Within ML-r²SCAN, a-In–Zn–O–N (33.4 at.% In, 11.8 at.% Zn, 40.6 at.% O and 14.2 at.% N) (remark: a learned potential made the glass) is found to have a zero-frequency dielectric constant of 17.4.

a-GeAsTeS (atomic ratio Ge:As:Te:S = 61:4:18:17) was studied in ML-r²SCAN (remark: a learned potential made the glass), where its zero-frequency dielectric constant equals 24.8.

Within ML-r²SCAN, amorphous Si75Al25 oxynitride with 37% N (remark: a learned potential made the glass) is found to have a zero-frequency dielectric constant of 6.57.

a-Lu–Bi–Zr–O (20.5 at.% Lu, 11.6 at.% Bi, 6.6 at.% Zr and 61.3 at.% O) was studied in ML-r²SCAN (remark: a learned potential made the glass), where its zero-frequency dielectric constant equals 20.1.

a-ZrSb (atomic ratio Zr:Sb = 51:49) was studied in ML-r²SCAN (remark: a learned potential made the glass), where its zero-frequency dielectric constant equals 18.6.

a-GeTeS (atomic ratio Ge:Te:S = 34:34:32) was studied in ML-r²SCAN (remark: a learned potential made the glass), where its zero-frequency dielectric constant equals 15.0.

Within ML-r²SCAN, a-Sn–Si–Ge–O (25.3 at.% Sn, 4 at.% Si, 4 at.% Ge and 66.7 at.% O) (remark: a learned potential made the glass) is found to have a zero-frequency dielectric constant of 12.7.

amorphous Al71Zr22Hf7 oxide was studied in ML-r²SCAN (remark: a learned potential made the glass), where its zero-frequency dielectric constant equals 12.6.

Within ML-r²SCAN, a-NbAlAs (atomic ratio Nb:Al:As = 37:20:43) (remark: a learned potential made the glass) is found to have a zero-frequency dielectric constant of 17.6.

a-Ta–Ga–Ba–O (21.5 at.% Ta, 6.8 at.% Ga, 3.9 at.% Ba and 67.8 at.% O) was studied in ML-r²SCAN (remark: a learned potential made the glass), where its zero-frequency dielectric constant equals 15.7.

Within ML-r²SCAN, a-GeSiSe (atomic ratio Ge:Si:Se = 9:18:73) (remark: a learned potential made the glass) is found to have a zero-frequency dielectric constant of 6.44.

Within ML-r²SCAN, a-B–Si–La–O (23.5 at.% B, 10.2 at.% Si, 4.2 at.% La and 62 at.% O) (remark: a learned potential made the glass) is found to have a zero-frequency dielectric constant of 5.59.

a-GaGeTeSe (atomic ratio Ga:Ge:Te:Se = 31:48:3:18) was studied in ML-r²SCAN (remark: a learned potential made the glass), where its zero-frequency dielectric constant equals 18.9.

Within ML-r²SCAN, amorphous La81Hf13Zr6 oxide (remark: a learned potential made the glass) is found to have a zero-frequency dielectric constant of 25.9.

amorphous Ge41As38Se21 was studied in ML-r²SCAN (remark: a learned potential made the glass), where its zero-frequency dielectric constant equals 20.0.

Within ML-r²SCAN, a-Nb–Ti–Ge–O (23.5 at.% Nb, 3.2 at.% Ti, 2.6 at.% Ge and 70.6 at.% O) (remark: a learned potential made the glass) is found to have a zero-frequency dielectric constant of 22.2.

a-Ta–Nb–W–Y–O (16.3 at.% Ta, 5.4 at.% Nb, 4.6 at.% W, 2.3 at.% Y and 71.4 at.% O) was studied in ML-r²SCAN (remark: a learned potential made the glass), where its zero-frequency dielectric constant equals 17.5.

Within ML-r²SCAN, a-SiC0.124 (mass density 2.435 g cm⁻³) (remark: a learned potential made the glass) is found to have a zero-frequency dielectric constant of 18.1.

Within ML-r²SCAN, amorphous Te52As34Ti14 oxide (remark: a learned potential made the glass) is found to have a zero-frequency dielectric constant of 18.3.

amorphous Si81Mo12Ag7 oxide was studied in ML-r²SCAN (remark: a learned potential made the glass), where its zero-frequency dielectric constant equals 4.93.

amorphous Al56Hf39P5 oxide was studied in ML-r²SCAN (remark: a learned potential made the glass), where its zero-frequency dielectric constant equals 12.1.

amorphous Ta86Bi8Si6 oxide was studied in ML-r²SCAN (remark: a learned potential made the glass), where its zero-frequency dielectric constant equals 18.3.

a-Zr–Bi–O–N (30.9 at.% Zr, 5.5 at.% Bi, 50.9 at.% O and 12.7 at.% N) was studied in ML-r²SCAN (remark: a learned potential made the glass), where its zero-frequency dielectric constant equals 27.3.

Within ML-r²SCAN, a-Al–Si–Hf–B–O (17.3 at.% Al, 10.7 at.% Si, 4.8 at.% Hf, 4.1 at.% B and 63.1 at.% O) (remark: a learned potential made the glass) is found to have a zero-frequency dielectric constant of 7.27.

a-TaBNH (atomic ratio Ta:B:N:H = 8:69:12:11, mass density 2.488 g cm⁻³) was studied in ML-r²SCAN (remark: a learned potential made the glass), where its zero-frequency dielectric constant equals 14.9.

Within ML-r²SCAN, a-Si–Mg–O–N (30.4 at.% Si, 10.1 at.% Mg, 36.9 at.% O and 22.6 at.% N) (remark: a learned potential made the glass) is found to have a zero-frequency dielectric constant of 7.36.

a-GeSbSe (atomic ratio Ge:Sb:Se = 15:37:48) was studied in ML-r²SCAN (remark: a learned potential made the glass), where its zero-frequency dielectric constant equals 24.5.

a-Zn–Ge–O (37.6 at.% Zn, 8.3 at.% Ge and 54.1 at.% O) was studied in ML-r²SCAN (remark: a learned potential made the glass), where its zero-frequency dielectric constant equals 11.7.

Within ML-r²SCAN, a-Si–Al–B–O–N (31.7 at.% Si, 4 at.% Al, 4 at.% B, 30.2 at.% O and 30.2 at.% N) (remark: a learned potential made the glass) is found to have a zero-frequency dielectric constant of 6.29.

a-Hf–Al–Si–O (16.8 at.% Hf, 10.2 at.% Al, 8.1 at.% Si and 65 at.% O) was studied in ML-r²SCAN (remark: a learned potential made the glass), where its zero-frequency dielectric constant equals 11.7.

a-Si–Ca–O–N (25.2 at.% Si, 19 at.% Ca, 29.1 at.% O and 26.8 at.% N) was studied in ML-r²SCAN (remark: a learned potential made the glass), where its zero-frequency dielectric constant equals 10.8.

a-Hf–Al–Zr–O (19.8 at.% Hf, 8 at.% Al, 6.9 at.% Zr and 65.3 at.% O) was studied in ML-r²SCAN (remark: a learned potential made the glass), where its zero-frequency dielectric constant equals 18.0.